compound & space group & method & result \\
\hline
(100) NaRhTe2 surface & #58 & ML-r2SCAN+rVV10 & surface energy σ 0.60 J/m² \\
AlSb & #186 & ML-r2SCAN+rVV10 & orientation-averaged linear expansion coefficient α(300 K) 4.6 ppm/K \\
cadmium (0001) bonded to cuprous oxide (111) & - & ML-r2SCAN+rVV10 with HSE06 band edges & E_c − E_F at the interface 0.91 eV \\
BaSr2Ca3La4O12 & #139 & ML-DFT-r2SCAN & m_e* 0.81 m_e \\